Estimated by a model fitted to DFT

compound, space group, case, functional, migration barrier [eV]
monoclinic zirconium(IV) oxide, #14, "Co(i) diffusion, q = +1", ML-r2SCAN, 2.81